# Learned estimates of DFT results for known or invented materials (not calculations)

Within ML-DFT (r2SCAN), SrSm4Si3Se13 [P-1] is found to have an effective mass of a hole (m*_h) of 2.07 m_e.
the calcium cobalt oxide Ca₃Co₄O₉ [Cmm2, orthorhombic] was studied in an ML model of a calculation of effective masses (r²SCAN on HSE06's structure, without spin-orbit coupling), where its average hole effective mass equals 6.7 m_e.
Within ML-r²SCAN+rVV10, Sb5As3P3S2Cl57 [P4mm] is found to have an effective mass of a hole (m*_h) of 9.7 m_e.
Within ML-DFT (r2SCAN), Ag3InHfO5 [P21/m] is found to have an effective mass of a hole (m*_h) of 1.78 m_e.